Surrogate-model predictions

1. hexagonal AuSn(10-11) with a B1 lanthanum bismuthide (100) overlayer: ML-estimated r²SCAN+rVV10 ideal work of separation 1.2 J/m2